# Output of a DFT surrogate for materials that may not exist

When Ru and B on each other's sites in Nb3RuB7 (space group Cmcm) (charge: 0) is calculated with ML-r2SCAN, the energy to exchange two nearby atoms is 3.27 eV.
When Ra2Nb4O7 (space group I4/mmm) is calculated with ML-PBEsol, the shear modulus is 88 GPa.
We ran ML-r²SCAN+rVV10 on a-Ga24.7Si10.5Sn2.2O62.5 (remark: a learned potential made the glass) and found that its density is 4.32 g/cm³.
We ran ML-r²SCAN with HSE06 band edges on the InGaAs2(001)/Ta2C interface (remark: this method failed a lab check) and found that its electron barrier is -0.15 eV.